Predictions of a model fitted to DFT (not first-principles results).

compound, symmetry, theory, vibrational free energy F_vib at T = 1000 K [meV per atom]
AgZnSbO4, No. 74, ML-DFT (r2SCAN), -259